Approximate values: calculated results with some random noise added.

For reference, the approximate DFT (r2SCAN) most negative segregation energy for technetium in hexagonal close-packed cobalt at 400 K is -0.51 eV.
With approximate DFT (r2SCAN), the most negative segregation energy for silver containing dissolved strontium at 800 kelvin is -1.21 eV.
Note that the approximate DFT (r2SCAN) most negative segregation energy for molybdenum containing dissolved rhenium at 600 kelvin is about -0.66 eV.
Note on H in Ir at 550 K: most negative segregation energy with approximate DFT (r2SCAN) is about -1.19 eV.
Q: What is the approximate DFT (r2SCAN) most negative segregation energy for Rh in Pd at 900 K? A: -0.42 eV.
Within approximate DFT (r2SCAN), the most negative segregation energy for copper containing dissolved boron at 500 kelvin comes to -1.8 eV.
With the approximate DFT (r2SCAN) functional, the most negative segregation energy for O in Au at 550 K works out to -0.72 eV.
